Rough figures, taken from calculations and perturbed at random

crystal & space group & system & functional & remark & E$_{bind}$ (positive means attraction) for $\mathrm{La_{Hf}}^{-1}$ + $\mathrm{N_{O}}^{+5}$ ⇌ ($\mathrm{La_{Hf}}$–$\mathrm{N_{O}}$)$^{+4}$ [eV] \\
\hline
polar orthorhombic hafnium oxide & Pca2$_{1}$, #29 & $\mathrm{La_{Hf}}$–$\mathrm{N_{O}}$ center & approximate HSE & La_Hf–N_O(+4) has rearranged away from the named sites; La_Hf–N_O(+4) may not be converged; the host may rearrange around N_O(+5); N_O(+5) may not be converged & 1.3 \\